Estimated by a model fitted to DFT

Compound	Symmetry	System	Functional	Remark	Result
4H-silicon carbide	-	pair made of a Pd atom occupying a C lattice site and K in an interstitial position	ML-HSE06 hybrid DFT	shallow levels aren't counted	charge-state transition level (0/+) referenced to the VBM 1.52 eV
monoclinic ZrO2	P21/c	Al on Zr's site next to Sn on Zr's site	ML-predicted HSE06 hybrid DFT	shallow levels aren't counted	donor ionization energy (0/+) 4.54 eV